Read every value below as a machine-learned estimate of what the stated method would give, not as a calculation or measurement. Some random noise has been added.

What does ML-predicted r²SCAN give for the work of separation after relaxation of the Co(0001)/monoclinic tungsten trioxide-structured WO3(001) stack with 0.19 ML of F between the layers (remark: not checked against measurements)? 0.8 J m-2.
ML-predicted HSE puts the binding energy (positive if they attract) (between neutral defects) for the complex formed by Zr in an interstitial position and an Y-on-In substitution in zinc-blende InP at 0.8 eV.
Going by ML-predicted r²SCAN, the best-site segregation energy for F at an interstitial site at the boundary between Si(100) and a film of Cu (remark: an idealized interface) should be about -1.26 eV.
Going by ML-predicted r²SCAN, the dopant segregation energy (best interface site relative to the semiconductor interior, negative if the interface is preferred) for interstitial N sitting between the CaSi film and the Si(110) surface (remark: an idealized interface) should be -2.0 eV.
As for Mo(110) on V-terminated A15-structured V3Si(001) with 3.4e14 B atoms per square centimetre where the two meet (remark: not checked against measurements), the work of separation (relaxed separated slabs minus the joined interface, per unit area, with the impurity on its preferred side) with ML-predicted r²SCAN comes out at 4.19 J m-2.
When N at an interstitial site attached to a vacancy decorated with one Se on adjacent substitutional sites in silicon-I is treated with ML-predicted HSE, the interstitial detachment energy (cost of moving the added interstitial far from the cluster, all species neutral) is 4.17 eV.
Going by ML-predicted HSE, the binding energy (positive if they attract) (between neutral defects) for a Nb_i-Cl_O pair in θ-Al2O3 (C2/m, no. 12) should be about -1.0 eV.
ML-predicted HSE | a F–Co defect pair (F_i–Co_i) in rutile titanium dioxide (P4_2/mnm) | pairing energy for neutral pair from neutral constituents (energy cost of separating the pair) | 3.50 eV
In the ML-predicted r²SCAN description of Os on Si(100) with a single C atom replacing Si at the interface (remark: an idealized interface), the solute segregation energy (energy with the dopant at its preferred interface site less that with it in the semiconductor) is about -1.0 eV.
Here the complex binding energy (neutral pair from neutral constituents, positive means attraction) for the Sn_Si-Oᵢ associate in silicon-I is given by ML-predicted HSE as 0.06 eV.
Note on a Si_{Hf}-C_{O} pair in m-hafnium(IV) oxide: complex binding energy (positive = bound) for neutral pair from neutral constituents with ML-predicted HSE is 1.9 eV.
What does ML-predicted HSE give for the total cluster binding energy of a vacancy decorated with one Ga and three S on adjacent substitutional sites in diamond-cubic germanium (Fd3̄m, no. 227) (remark: all defects neutral)? about 6.8 eV.
With the ML-predicted HSE functional, the binding energy (positive if they attract) (between neutral defects) for F on Ge's site next to interstitial Cr in diamond-cubic Ge (Fd-3m) works out to 2.2 eV.
With ML-predicted r²SCAN, the segregation energy (negative when the best interface site is more stable than a site inside the semiconductor) for a single B atom replacing Ge at the junction of CaSi (CrB type) and Ge(110) (remark: an idealized interface) is about 0.2 eV.
For an interstitial H atom at the interface that SiGe(100) forms with a-Al0.6Hf0.4O1.7 (remark: an idealized interface; a learned potential made the glass), the interfacial segregation energy at the ML-predicted r²SCAN level of theory is -1.0 eV.
ML-predicted r²SCAN predicts the interfacial work of separation for a layer of Re(0001) on a substrate of wolframite-structured MgWO4(-111) with 6.0 atoms/nm² of B sandwiched between them (remark: not checked against measurements) to be 1.00 J m-2.
As for one Al atom in an interstitial position sitting between the Ti (hcp) film and the Si(100) surface (remark: an idealized interface), the segregation energy per dopant atom with ML-predicted r²SCAN comes out at -2.1 eV.
For a system consisting of one Fe atom in an interstitial position at the Ge(100) face beneath a layer of a-TiZrO4 (remark: an idealized interface; a learned potential made the glass), the ML-predicted r²SCAN best-site segregation energy (interface minus semiconductor interior) is -1.4 eV.
